Neural-network predictions for real and hypothetical materials:

When Au6Cu5Fe (Immm, no. 71) is calculated with ML-r²SCAN, the unscreened plasma frequency is 5.85 eV.

When the (02-21) surface of MnSc2Mg3 (R-3m) is calculated with ML-r²SCAN, the workfunction is 3.54 eV.